Note: every value here is a machine-learned estimate of the named method's result; none was calculated or measured. Some random noise has been added.

For substitutional C in the interfacial region of NbAl3 (D022)/Si(111) (remark: an idealized interface), we find the surrogate r2SCAN dopant segregation energy (best interface site relative to the semiconductor interior, negative if the interface is preferred) to be -1.0 eV.
Surrogate r2SCAN puts the segregation energy per atom (most stable interface position minus a position inside the semiconductor) for one Ti atom in an interstitial position sitting between the PdGa film and the Si(111) surface (remark: an idealized interface) at -1.79 eV.
Within surrogate r2SCAN, the best-site segregation energy for the Pd_i defect at the Zr2Cu/Si(111) interface (remark: an idealized interface) comes to about -1.2 eV.
The surrogate r2SCAN number for the segregation energy per atom (most stable interface position minus a position inside the semiconductor) of Sb substituting for Si at the junction of amorphous Ti0.8B0.2O1.63N0.18 and SiGe(001) (remark: an idealized interface; a learned potential made the glass) is about -0.5 eV.
When a substitutional Zn atom in the interfacial region of Rh/SiGe(001) (remark: an idealized interface) is treated with surrogate r2SCAN, the interfacial dopant segregation energy is -1.0 eV.
